## LaScMg2Co2 in P-3m1
ML-r2SCAN results
modulus of hydrostatic compression: 53 GPa

## CaAg9Bi2 in R-3m, rhombohedral
ML-r2SCAN results
modulus of hydrostatic compression: 75 GPa

## Ca4ZnO5 in C2/m, monoclinic
ML-r2SCAN results
modulus of hydrostatic compression: 122 GPa

## Zr9Nb4O3 in P63/mmc, hexagonal
ML-r2SCAN results
modulus of hydrostatic compression: 150 GPa

## SiPtGaO4 in Imma, orthorhombic
ML-r2SCAN results
modulus of hydrostatic compression: 201 GPa

## Sr2MnAlO6 in C2/m, monoclinic
ML-r2SCAN+U results
modulus of hydrostatic compression: 175 GPa

## Hf3Cu3Pt in Cmmm, orthorhombic
ML-r2SCAN results
modulus of hydrostatic compression: 156 GPa

## ordered Zr1.5Ti1.5Pb2S6O2 in Pm, monoclinic
ML-r2SCAN results
modulus of hydrostatic compression: 43 GPa

## Mn2Ru3W45Au3 in P4/mmm, tetragonal
ML-r2SCAN results
modulus of hydrostatic compression: 293 GPa

## TiNb5Zn6 in Immm, orthorhombic
ML-r2SCAN results
modulus of hydrostatic compression: 147 GPa

## TiNb5ZnGe2C2 in P-6m2, hexagonal
ML-r2SCAN results
modulus of hydrostatic compression: 177 GPa

## Y10Ni3Te10Ru8W in P-4m2, tetragonal
ML-r2SCAN+rVV10 results
modulus of hydrostatic compression: 101 GPa